Task: estimate the ML-r2SCAN shifted to the HSE06 gap result for SrAl2Si2O8 (P-1).
Answer: 589 nm birefringence 0.011